Machine-learning estimates, not calculations

{"formula": "Pd(001) deposited on CrB-structured VB(111)", "xc": "ML-r2SCAN+rVV10", "remark": "this method has passed no lab check, and failed one on pairs that react", "ideal work of separation (W_sep) [J m⁻²]": 4.31}
{"formula": "cubic GaAs(110)/cubic Mg2Ge(110) junction", "xc": "ML-r2SCAN+rVV10", "separation work [J m⁻²]": 1}
{"formula": "cubic FeRh(110)/AlB2-type ThNi2(10-10) junction", "xc": "ML-r2SCAN+rVV10", "separation work [J m⁻²]": 3.85}
{"formula": "hexagonal Co(10-11)/orthorhombic CaAg(001) junction", "xc": "ML-r2SCAN+rVV10", "separation work [J m⁻²]": 2.4}
{"formula": "CsCl-type TmTl(111)/rhombohedral MoB2(10-14) junction", "xc": "ML-r2SCAN+rVV10", "separation work [J m⁻²]": 2.57}
{"formula": "fcc Al(111)/orthorhombic YGe3(010) junction", "xc": "ML-r2SCAN+rVV10", "separation work [J m⁻²]": 1.89}
{"formula": "cubic Ir(110)/tetragonal YSi2(103) junction", "xc": "ML-r2SCAN+rVV10", "separation work [J m⁻²]": 4.5}
{"formula": "P4/mmm TiAl(001) on C2/m Al2O3(100)", "xc": "ML-r2SCAN+rVV10", "remark": "this method failed a lab check: work of separation", "separation work [J m⁻²]": 2.2}
{"formula": "Fdd2 Y3Ge5(001) on I4/mmm Rb2HgO2(001)", "xc": "ML-r2SCAN+rVV10", "remark": "this method failed a lab check: work of separation", "separation work [J m⁻²]": 0.33}
{"formula": "cubic Ir(111)/cubic AlP(110) junction", "xc": "ML-r2SCAN+rVV10", "remark": "this method failed a lab check: work of separation", "separation work [J m⁻²]": 3.21}
{"formula": "I4/mmm In(001) on Fm-3m Cu(111)", "xc": "ML-r2SCAN+rVV10", "separation work [J m⁻²]": 2.07}
{"formula": "trigonal Ta2C(0001)/rhombohedral KPrO2(10-14) junction", "xc": "ML-r2SCAN+rVV10", "remark": "this method failed a lab check: work of separation", "separation work [J m⁻²]": 1.03}
{"formula": "rock-salt InTe(100)/tetragonal FeNi(100) junction", "xc": "ML-r2SCAN+rVV10", "separation work [J m⁻²]": 2.09}
{"formula": "hexagonal Ho(0001)/cubic Cu3Au(100) junction", "xc": "ML-r2SCAN+rVV10", "separation work [J m⁻²]": 3.34}
{"formula": "C2/m TaSb2(10-1) on R3m NiS(11-20)", "xc": "ML-r2SCAN+rVV10", "separation work [J m⁻²]": 0.85}
{"formula": "cubic Ir(111)/fcc Ni(111) junction", "xc": "ML-r2SCAN+rVV10", "separation work [J m⁻²]": 4.88}
{"formula": "R3m Ga3PO7(11-20) on I4/mmm Ca4As2O(101)", "xc": "ML-r2SCAN+rVV10", "separation work [J m⁻²]": 2.49}
{"formula": "body-centered tetragonal In(101)/hexagonal CdSe(10-10) junction", "xc": "ML-r2SCAN+rVV10", "remark": "this method failed a lab check: work of separation", "separation work [J m⁻²]": 0.54}
{"formula": "monoclinic TaSb2(10-1)/cubic ZrRh3(111) junction", "xc": "ML-r2SCAN+rVV10", "separation work [J m⁻²]": 2.59}
{"formula": "P63/mmc Hf(10-11) on P63/mmc Dy(10-11)", "xc": "ML-r2SCAN+rVV10", "separation work [J m⁻²]": 2.7}
{"formula": "Fm-3m Pt(110) on Cmcm NiB(111)", "xc": "ML-r2SCAN+rVV10", "separation work [J m⁻²]": 4.06}
{"formula": "P63/mcm Hf5Ge3(10-10) on P63/mmc La(0001)", "xc": "ML-r2SCAN+rVV10", "separation work [J m⁻²]": 2.63}
{"formula": "orthorhombic Ir2Si(010)/cubic Nb3Ge(100) junction", "xc": "ML-r2SCAN+rVV10", "separation work [J m⁻²]": 4.52}
{"formula": "orthorhombic PtSi(101)/hexagonal AlB2(0001) junction", "xc": "ML-r2SCAN+rVV10", "separation work [J m⁻²]": 3.02}